compound & space group & case & method & remark & result \\
\hline
BaSrS2 & P3_2, #145 & - & ML-r²SCAN & - & estimated band-gap energy 2.81 eV \\
Nb3Al2TlO12 & P21/c & - & ML-r²SCAN+U & - & G 85 GPa \\
cubic CsK2Sb & - & point defect S(Sb) & ML-r²SCAN+rVV10 with HSE06 band edges & further charges may be stable & acceptor level (-/0) above Ev 1.79 eV \\
Ag12TaNi3 & I-4, #82 & - & ML-r²SCAN & - & enthalpy of formation 0.16 eV/atom \\
GaSi3 & P-1, #2 & - & ML-r²SCAN & - & electron-phonon resistivity at 300 K 34.1 μΩ-cm \\
YCdSiNi2W31 & P2/m, #10 & - & ML-r²SCAN & - & Drude plasma energy ħΩ_p 3.42 eV \\
PrNi2Sb6Pt & Amm2 & - & ML-r²SCAN, quasi-harmonic to first order & - & direction-averaged linear expansion coefficient αL(300 K) computed with the r2SCAN functional 11.5 ×10⁻⁶ K⁻¹ \\
AgMg35O36 & Cm, #8 & - & ML-r²SCAN & - & enthalpy of formation -2.86 eV/atom \\
InIrSe3 & R-3, #148 & point defect Se(In) & ML-r²SCAN with HSE06 band edges & further charges may be stable & acceptor level (-/0) above Ev 0.61 eV \\
Mg2HgS3 & Fdd2, #43 & - & ML-r²SCAN & without LO-TO splitting & top zone-centre optical mode 366 1/cm \\
SbW2O6 (211) surface & P4_2/mnm, #136 & - & ML-r²SCAN+rVV10 & - & work function Φ 4.54 eV \\
Ba3(BO3)As & P63/mmc & O vacancy & ML-r²SCAN with HSE06 band edges & further charges may be stable & donor level (0/+) above Ev 0.81 eV \\
Sn(101)–ML SnO interface & - & - & ML-r²SCAN+rVV10 with HSE06 band edges & this method failed a lab check & n-type Schottky barrier 1.80 eV \\
Ti3CoIr2 & Cmmm, #65 & - & ML-r²SCAN & - & enthalpy of formation -0.77 eV/atom \\
orthorhombic AlGaN2(110) [wurtzite (10-10)] on a polar orthorhombic ZrO2(100) substrate & - & - & ML-r²SCAN+rVV10 & this method failed a lab check & work of separation W_sep 2.40 J m-2 \\
CoAs2 & C2/c, #15 & - & ML-HSE06 & - & estimated band-gap energy 0.28 eV \\
YB2 on Cd2SeTe(001) & - & - & ML-r²SCAN with HSE06 band edges & this method failed a lab check & n-type Schottky barrier -0.10 eV \\
amorphous As48Ge7Si6S39 & - & - & ML-r²SCAN+D3 & a learned potential made the glass & estimated band gap excluding tail states 1.75 eV \\
Lu3Au3Bi4 & I-43d, #220 & - & ML-r²SCAN & - & estimated band-gap energy 0.60 eV \\
Ba2CaY3F15 & P-1 & - & ML-r²SCAN & - & me* 1.17 m_e \\
YPaTiSi3O9 & P4/mmm, #123 & - & ML-r²SCAN & - & me* 5.3 m_e \\
CaRuPtGe2 & I-4m2, #119 & - & ML-PBEsol+SOC & - & electron-phonon resistivity at 300 K 17.1 μΩ-cm \\
Mg4O & R-3m & - & ML-r²SCAN & - & incompressibility 58 GPa \\
CaF2-type NiSi2(111) on a hexagonal WSe2(0001) substrate & - & - & ML-r²SCAN+rVV10 & this method failed a lab check & work of separation W_sep 0.39 J m-2 \\
tetragonal Zr3GeO8(101)/rhombohedral RbLuSe2(10-14) stack & - & - & ML-r²SCAN+rVV10 with HSE06 band edges & - & valence band offset Ev(film) − Ev(substrate) -2.81 eV \\
CeSe2I2 & C2/m & (001) surface & ML-r²SCAN+rVV10 & - & γ_surf 0.13 J m-2 \\
SrCa2P6O18 & P-31m, #162 & - & ML-r²SCAN, quasi-harmonic to first order & - & direction-averaged linear expansion coefficient αL(300 K) computed with the r2SCAN functional 7.6 ×10⁻⁶ K⁻¹ \\
Ni2Sn & Pmmn, #59 & - & ML-r²SCAN & - & electron-phonon resistivity at 300 K 13.5 μΩ-cm \\
Zn(0001) deposited on orthorhombic perovskite-structured SrHfO3(001) & - & - & ML-r²SCAN+rVV10 with HSE06 band edges & - & n-type Schottky barrier 1.96 eV \\
K0.5Ag0.5TaO3/Ba0.5Pb0.5TiO3 heterojunction grown on CaZr0.75Ti0.25O3(001) & - & - & an ML model of a dielectric-dependent hybrid+SOC & this method failed a lab check & valence band offset Ev(first layer) − Ev(second layer) -0.73 eV \\
SbZn2GaS4 & I-4, #82 & - & ML-r²SCAN, quasi-harmonic to first order & - & direction-averaged linear expansion coefficient αL(300 K) computed with the r2SCAN functional 8.3 ×10⁻⁶ K⁻¹ \\
YPa3V4WSi3O28 & P1 & - & ML-r²SCAN+U & - & enthalpy of formation -2.99 eV/atom \\